Values estimated by a neural network for materials that may not exist.

BaS₃(100) [P-42₁m] grown on Cu₃Sn(001) [Pmmn]; ML-r²SCAN+rVV10 (remark: this method failed a lab check); work of separation W_sep: 0.98 J m⁻²